Properties predicted by machine learning for materials that may not exist:

Calculations on hexagonal perovskite Ba3CaRu2O9 with ML-DFT-r2SCAN yield a separation of the two highest valence bands in the VBM spin channel of 0.002 eV.
Calculations on KMn4Tl3Sb4Br24 in P4/nmm with ML-r2SCAN+U+rVV10 yield a separation of the two highest valence bands in the VBM spin channel of 0.008 eV.
Calculations on lithium nickel vanadium oxide (LiNiV2O6) in C2/c with ML-r2SCAN+U yield a separation of the two highest valence bands in the VBM spin channel of 0.011 eV.
Calculations on Na2NpSbTe4 in Cc with ML-r2SCAN+rVV10 yield a separation of the two highest valence bands in the VBM spin channel of 0.048 eV.
Calculations on Zr3MnBiAsO11 in P-1 with ML-r2SCAN+U yield a separation of the two highest valence bands in the VBM spin channel of 0.132 eV.
Calculations on MnIn2TeO8 in Cmmm with ML-r2SCAN+U yield a separation of the two highest valence bands in the VBM spin channel of 0.246 eV.
Calculations on sodium copper actinium fluoride (NaCu2AcF8) in I422 with ML-DFT-r2SCAN yield a separation of the two highest valence bands in the VBM spin channel of 0.002 eV.
With ML-r2SCAN+U, we obtain for lanthanum gadolinium copper oxide (LaGd15Cu16O48) in R32 a separation of the two highest valence bands in the VBM spin channel of 0.010 eV.